Surrogate-model predictions for materials that may not exist.

cubic magnesium hexafluorozirconate, at a temperature of 300 K / ML-DFT (r2SCAN) / median τph (heat carriers) 1.5 ps
InSc3S6 (space group R-3, No. 148), at a temperature of 300 K / ML-DFT (r2SCAN) / median τph (heat carriers) 18 ps